amorphous Ge48Ta35Y17 oxide was studied in ML-HSE06 hybrid DFT (remark: a learned potential made the glass), where its predicted band gap (tail states included) equals 4.87 eV.